Surrogate-model predictions

Q: What does ML-predicted r2SCAN+rVV10 give for rhombohedral ZnGeO3 (0001) on top of orthorhombic Si2N2O (010)?
A: The work of separation W_sep is 2.25 J/m².

Q: What does ML-predicted r2SCAN+rVV10 give for Pm-3m YbIn(110) on P-4m2 HgCdTe2(112) [zincblende (110)] (remark: this method failed a lab check: work of separation)?
A: The work of separation W_sep is 1.3 J/m².

Q: What does ML-predicted r2SCAN+rVV10 give for I4/mcm Co2B(101) on Imma BaPbO3(110) (remark: this method failed a lab check: work of separation)?
A: The work of separation W_sep is 2.42 J/m².

Task: estimate the ML-predicted r2SCAN+rVV10 result for hcp Os (0001) on top of tetragonal NbPd3 (001).
Answer: work of separation W_sep 5.59 J/m²

Q: What does ML-predicted r2SCAN+rVV10 give for Fm-3m ScB12(110) on Fd-3m Bi2Ir2O7(110)?
A: The work of separation W_sep is 3.9 J/m².

Task: estimate the ML-predicted r2SCAN+rVV10 result for I4/mcm Co2B(101) on Pm-3m ThTe(100).
Answer: work of separation W_sep 4.78 J/m²

Task: estimate the ML-predicted r2SCAN+rVV10 result for cubic TiRu (100) on top of orthorhombic RuAs2 (001) (remark: this method failed a lab check: work of separation).
Answer: work of separation W_sep 3.75 J/m²

Task: estimate the ML-predicted r2SCAN+rVV10 result for tetragonal Fe2B (101) on top of trigonal La2O2Se (01-11) (remark: this method failed a lab check: work of separation).
Answer: work of separation W_sep 1.62 J/m²

Task: estimate the ML-predicted r2SCAN+rVV10 result for rhombohedral Ba3Nb2O8 (01-12) on top of orthorhombic LaInO3 (100).
Answer: work of separation W_sep 1.26 J/m²

Task: estimate the ML-predicted r2SCAN+rVV10 result for Pm-3m MgAg(111) on I4/mcm Zr2Ni(101).
Answer: work of separation W_sep 2.57 J/m²

Task: estimate the ML-predicted r2SCAN+rVV10 result for hexagonal SrIn2P2 (0001) on top of β-PbF2 (111).
Answer: work of separation W_sep 0.48 J/m²

Task: estimate the ML-predicted r2SCAN+rVV10 result for P21/m V2O5(001) on Pnnm OsAs2(010).
Answer: work of separation W_sep 0.79 J/m²

Task: estimate the ML-predicted r2SCAN+rVV10 result for cubic TiN (100) on top of hexagonal NiSb (10-11).
Answer: work of separation W_sep 1.98 J/m²

Task: estimate the ML-predicted r2SCAN+rVV10 result for monoclinic TaSb2 (10-1) on top of monoclinic Ta2O5 (100) (remark: this method failed a lab check: work of separation).
Answer: work of separation W_sep 0.41 J/m²

Task: estimate the ML-predicted r2SCAN+rVV10 result for cubic Fe (110) on top of hexagonal ZrB2 (10-11).
Answer: work of separation W_sep 4.22 J/m²

Q: What does ML-predicted r2SCAN+rVV10 give for hexagonal Tc (0001) on top of tetragonal W5Si3 (110)?
A: The work of separation W_sep is 5.27 J/m².

Task: estimate the ML-predicted r2SCAN+rVV10 result for cubic NaF (100) on top of monazite NdPO4 (010).
Answer: work of separation W_sep 0.46 J/m²

Q: What does ML-predicted r2SCAN+rVV10 give for P63/mmc Ho(0001) on I4/mmm Sr4As2O(001) (remark: this method failed a lab check: work of separation)?
A: The work of separation W_sep is 1.11 J/m².

Q: What does ML-predicted r2SCAN+rVV10 give for delafossite PtCoO2 (0001) on top of orthorhombic Ta3S2 (010)?
A: The work of separation W_sep is 2.41 J/m².

Task: estimate the ML-predicted r2SCAN+rVV10 result for fcc Ag (111) on top of monoclinic Ta6S (001).
Answer: work of separation W_sep 2.96 J/m²

Task: estimate the ML-predicted r2SCAN+rVV10 result for cubic BaSnO3 (110) on top of tetragonal Pr2O2Te (103).
Answer: work of separation W_sep 1.48 J/m²

Q: What does ML-predicted r2SCAN+rVV10 give for Pbam PbZrO3(001) on P4/nmm ThOSe(001)?
A: The work of separation W_sep is 0.77 J/m².

Task: estimate the ML-predicted r2SCAN+rVV10 result for monoclinic Pd7Se2 (100) on top of TiO2 (101) (P42/mnm) (remark: this method failed a lab check: work of separation).
Answer: work of separation W_sep 0.97 J/m²

Q: What does ML-predicted r2SCAN+rVV10 give for Fe(110) on W2C(111) (ζ-Fe2N structure) (remark: this method has passed no lab check, and failed one on pairs that react)?
A: The work of separation W_sep is 4.2 J/m².

Task: estimate the ML-predicted r2SCAN+rVV10 result for Cu(001) on La2O3(0001) (A-type sesquioxide structure) (remark: this method failed a lab check: a work of adhesion's change between two substrates).
Answer: work of separation W_sep 0.98 J/m²

Task: estimate the ML-predicted r2SCAN+rVV10 result for spinel ZnCr2O4 (100) on top of delafossite CuCrO2 (1-102).
Answer: work of separation W_sep 1.47 J/m²

Task: estimate the ML-predicted r2SCAN+rVV10 result for cubic NiAl (110) on top of fcc Rh (111).
Answer: work of separation W_sep 4.77 J/m²

Q: What does ML-predicted r2SCAN+rVV10 give for Pm-3m RuAl(100) on I4/mmm Ca4As2O(001) (remark: this method failed a lab check: work of separation)?
A: The work of separation W_sep is 2.39 J/m².

Q: What does ML-predicted r2SCAN+rVV10 give for rhombohedral RbHoS2 (0001) on top of hexagonal LaSeF (0001)?
A: The work of separation W_sep is 1.02 J/m².

Task: estimate the ML-predicted r2SCAN+rVV10 result for tetragonal Nb4N5 (100) on top of trigonal InSiTe3 (0001) (remark: this method failed a lab check: work of separation).
Answer: work of separation W_sep 1.18 J/m²

Task: estimate the ML-predicted r2SCAN+rVV10 result for cubic LaCd (110) on top of orthorhombic ScSi (010).
Answer: work of separation W_sep 1.72 J/m²

Q: What does ML-predicted r2SCAN+rVV10 give for hexagonal Zr (0001) on top of orthorhombic Cr3C2 (101)?
A: The work of separation W_sep is 4.83 J/m².